Surrogate-model predictions

ML-estimated HSE06 predicts that Te on Ge's site next to interstitial H in germanium has a pair binding energy for a Fermi level at the conduction band's bottom of 1.3 eV.
ML-predicted HSE06 gives selenium at a silicon site next to a copper atom at an interstitial site in diamond cubic Si (Fd-3m) a charge-neutral pair binding energy of 0.78 eV.